Within ML-DFT-r2SCAN, the (11-1) surface of Ca6SiBi2 (space group P21/c) is found to have an E_vac − E_VBM of 2.75 eV.

Within ML-DFT-HSE06, CrF6In2 (space group P63mc) is found to have a predicted energy gap of 2.95 eV.